Surrogate-model predictions

Cs₂PbCl₆(100) with a Nb₂Se₃(101̄) overlayer / estimated r²SCAN+rVV10 (remark: this method failed a lab check: work of separation) / work of separation per unit area 0.21 J/m2
Cr₂AlC(101̄0) with an Y₅Ge₃(101̄0) overlayer / estimated r²SCAN+rVV10 / work of separation per unit area 2.13 J/m2
Cmc21 WP2(111) on R-3m RbErS2(10-14) / estimated r²SCAN+rVV10 (remark: this method failed a lab check: work of separation) / work of separation per unit area 0.98 J/m2
Pnnm CrB4(101) on Im-3m Mo(111) / estimated r²SCAN+rVV10 / work of separation per unit area 4.36 J/m2
Gd₂Ti₂O₇(100) with a MoP(101̄0) overlayer / estimated r²SCAN+rVV10 (remark: this method failed a lab check: work of separation) / work of separation per unit area 1.32 J/m2
YCuS₂(100) with a Ta₂GaC(0001) overlayer / estimated r²SCAN+rVV10 (remark: this method failed a lab check: work of separation) / work of separation per unit area 2.15 J/m2
LaOBr(001) with a Nb₂C(201) overlayer / estimated r²SCAN+rVV10 (remark: this method failed a lab check: work of separation) / work of separation per unit area 0.46 J/m2
Os(101̄0) with a Nb₃B₂(100) overlayer / estimated r²SCAN+rVV10 / work of separation per unit area 5.75 J/m2
Ba₃As₂O₈(0001) with a Co₂MnGa(110) overlayer / estimated r²SCAN+rVV10 (remark: this method failed a lab check: work of separation) / work of separation per unit area 0.43 J/m2
Cu₂CdSnS₄(001) with a WC(101̄0) overlayer / estimated r²SCAN+rVV10 (remark: this method failed a lab check: work of separation) / work of separation per unit area 1.14 J/m2
Ta(110) on MoO₂(100) (tugarinovite type) / estimated r²SCAN+rVV10 (remark: this method has passed no lab check, and failed one on pairs that react) / interface separation energy 3.45 J/m2
Ta₂C(0001) with a Ni₃Ge(111) overlayer / estimated r²SCAN+rVV10 / work of separation per unit area 5.04 J/m2
I41/amd YSi2(001) on I4/mmm Ba2ZnN2(001) / estimated r²SCAN+rVV10 (remark: this method failed a lab check: work of separation) / work of separation per unit area 1.08 J/m2
P63/mmc MnSb(10-11) on I4/mmm In(001) / estimated r²SCAN+rVV10 / work of separation per unit area 1.41 J/m2
NiMnSb(100) with an Ir₃Ge₇(110) overlayer / estimated r²SCAN+rVV10 / work of separation per unit area 2.68 J/m2
P6422 TaSi2(0001) on P4/mmm CuAu(110) / estimated r²SCAN+rVV10 / work of separation per unit area 3.14 J/m2
SrZn₂P₂(0001) with a Ta₂Se(001) overlayer / estimated r²SCAN+rVV10 (remark: this method failed a lab check: work of separation) / work of separation per unit area 0.56 J/m2
I4/mcm Fe2B(101) on P4/nmm BaZrN2(001) / estimated r²SCAN+rVV10 (remark: this method failed a lab check: work of separation) / work of separation per unit area 1.01 J/m2
Y₂BiO₂(103) with an YbIn(110) overlayer / estimated r²SCAN+rVV10 / work of separation per unit area 1.33 J/m2
P-4m2 InGaP2(100) [zincblende (110)] on P4/nmm PbBrF(001) / estimated r²SCAN+rVV10 / work of separation per unit area 0.21 J/m2
monoclinic MoO₂(101̄) with a Ti₅Te₄(110) overlayer / estimated r²SCAN+rVV10 / work of separation per unit area 1.06 J/m2
cubic CdS(110) with a ZnRh₂O₄(110) overlayer / estimated r²SCAN+rVV10 / work of separation per unit area 1.88 J/m2
NbO(110) with a Ni₃Se₂(101̄1) overlayer / estimated r²SCAN+rVV10 / work of separation per unit area 1.44 J/m2
tetragonal GeO₂(100) with a Ba₂SnO₄(001) overlayer / estimated r²SCAN+rVV10 / work of separation per unit area 0.4 J/m2
zinc-blende BN(100) with a CaAg(001) overlayer / estimated r²SCAN+rVV10 (remark: this method failed a lab check: work of separation) / work of separation per unit area 2.2 J/m2
MgO₂H₂(0001) with a MnPt(110) overlayer / estimated r²SCAN+rVV10 (remark: this method failed a lab check: work of separation) / work of separation per unit area 0.45 J/m2
Fm-3m Ir(111) on C2/m Pt3Si(11-1) / estimated r²SCAN+rVV10 / work of separation per unit area 4.38 J/m2
CuSe₂(010) with a MoP(101̄1) overlayer / estimated r²SCAN+rVV10 / work of separation per unit area 1.93 J/m2
WS₂(0001) with a Rb₂S(111) overlayer / estimated r²SCAN+rVV10 / work of separation per unit area 0.27 J/m2
Fd-3m PrPt2(110) on Fd-3m MgCu2(110) / estimated r²SCAN+rVV10 / work of separation per unit area 3.11 J/m2
ZnSe(100) with a rock-salt NbN(100) overlayer / estimated r²SCAN+rVV10 (remark: this method failed a lab check: work of separation) / work of separation per unit area 0.86 J/m2
F-43m BAs(110) on F-43m HoAuSn(110) / estimated r²SCAN+rVV10 / work of separation per unit area 1.78 J/m2